Surrogate-model predictions

| Crystal | Symmetry | Case | Method | Remark | Result |
|---|---|---|---|---|---|
| beta-Ga2O3 | C2/m | Li on Ga's site next to interstitial Ga | surrogate HSE06 | shallow levels aren't counted | ε(+3/+2) above the valence band maximum 0.27 eV |
| IGZO (InGaZnO₄) | P2/m, No. 10 | complex of vanadium at an interstitial site and a barium atom occupying a gallium lattice site, ordered alloy | ML-DFT-HSE06 | shallow levels aren't counted | (3+/2+) defect level above the top of the valence band 0.03 eV |
| sphalerite (ZnS) | - | nearest-neighbour configuration of one Y atom in place of a host Zn atom and a single Sn atom replacing Zn | estimated HSE06 | shallow levels aren't counted | +3/+1 ionization level above the VBM 1.47 eV |
| fluorite CaF2 | - | La on the Ca site paired with Se on the F site | ML-estimated HSE06 | shallow levels aren't counted | transition level for +4/+3 relative to the VBM 1.29 eV |
| Si-I | - | Pd_Si-Sb_Si pair | estimated HSE06 | shallow levels aren't counted | position of the +1/0 level above the VBM 0.52 eV |
| rock-salt MgO | - | extra Be atom between lattice sites as a nearest neighbour of a single La atom replacing Mg | estimated HSE06 | shallow levels aren't counted | +3/+1 ionization level above the VBM 4.72 eV |
| α-GaN | - | Ge-on-Ga substitution in the first coordination shell of substitutional Mo on the Ga site | surrogate HSE06 | shallow levels aren't counted | ε(+4/+3) referenced to the valence band edge 0.3 eV |
| Si2N2O | Cmc21 | magnesium in place of one silicon atom paired with a nitrogen vacancy | ML-estimated HSE06 | shallow levels aren't counted | thermodynamic charge transition level (-1/-2) from the valence band 5.17 eV |
| monoclinic HfO2 | - | Na in place of one Hf atom beside Fe on the Hf site | ML-HSE06 | shallow levels aren't counted | thermodynamic charge transition level (-1/-2) from the valence band 1.31 eV |
| hexagonal La2O3 | P-3m1 | nearest-neighbor pair of an iron atom at an interstitial site and a missing oxygen atom | ML-estimated HSE06 | shallow levels aren't counted | transition level for +5/+4 relative to the VBM 1.25 eV |
| alpha-Al2O3 | R-3c | Li at an interstitial site and the La-on-Al substitution on neighbouring sites | ML-predicted HSE06 | shallow levels aren't counted | thermodynamic +2/+1 level above the valence band 0.58 eV |
| zircon, ZrSiO4 | - | complex of scandium substituting for zirconium and a vacant silicon site | ML-predicted HSE06 | shallow levels aren't counted | transition level above valence band (-2/-5) 3.3 eV |